A fitted model's guesses (not calculations):

crystal; symmetry; method; calculated density [g/cm³]
Nb₅Fe₆Au; No. 10; ML-r2SCAN; 9.5
C₁₄H₆CoKN₂O₈; No. 88; ML-r2SCAN+rVV10; 1.93
La18Y6AlCo8W3; Immm; ML-r2SCAN; 6.81
Nb2WMo2O14; C2/c; ML-r2SCAN+rVV10; 5.00
Hf₂VPd₆; No. 12; ML-r2SCAN; 12.1
CsCOF₃; No. 14; ML-HSE06+D3; 3.60
Zn₃WO₆; No. 146; ML-r2SCAN+rVV10; 7.40
RaMgGe₂Se₆; No. 14; ML-r2SCAN; 4.99
ZnCdMo₆S₁₅O₂; No. 31; ML-r2SCAN+rVV10; 4.34
K₃PaSe₈; No. 121; ML-r2SCAN+rVV10; 4.47
Ba2S3; I41md; ML-HSEsol; 4.33
Si24H28Co2; I-4; ML-r2SCAN+rVV10; 1.63
MnCo₂S₂O₂; No. 74; ML-HSE06; 4.82
Ca₃La₂Sb₄; No. 71; ML-r2SCAN; 4.84
CaCoP; No. 189; ML-r2SCAN; 4.26
LiBiS₂; No. 15; ML-r2SCAN+rVV10; 5.37
CaY₂HfP₄; No. 10; ML-r2SCAN; 4.95
AgSrAl₂As₄; No. 82; ML-r2SCAN; 4.76
CaNbZnO₆; No. 7; ML-r2SCAN+U; 4.42
Li₄Ag₂PoSe₂; No. 164; ML-r2SCAN+D4; 5.48
FeNbSe₄; No. 8; ML-r2SCAN+rVV10; 6.15
Pd₅AlSb₂; No. 139; ML-PBEsol; 9.8
HfTa₅C₃; No. 157; ML-r2SCAN; 14.6
Sc₆PdMg₅; No. 65; ML-r2SCAN; 3.14
In₂C₂N₃H₂Cl₂; No. 74; ML-r2SCAN; 3.45
Zn₆InAu₁₂; No. 166; ML-r2SCAN; 14.6
LaTeS2; Cmcm; ML-optB86b-vdW; 5.17
GdV; Cmcm; ML-PBEsol; 7.95
Sc₂RuIrSn₄; No. 111; ML-r2SCAN; 8.58
BaAlF₆; No. 166; ML-r2SCAN; 4.13
RbYTe2; Fd-3m; ML-r2SCAN+rVV10; 4.82
La₂Pt₅Cu₅; No. 47; ML-r2SCAN; 12.8